{"compound": "AsPSN10", "space_group": "P21/m", "method": "ML-r2SCAN+rVV10", "hole mass parallel to the c-axis [m0]": 4.8}
{"compound": "(0 1 1)-oriented PSbSiZn surface", "space_group": "I212121", "system": "from the bulk band edges", "method": "ML-HSE", "conduction band minimum below the vacuum level [eV]": 3.62}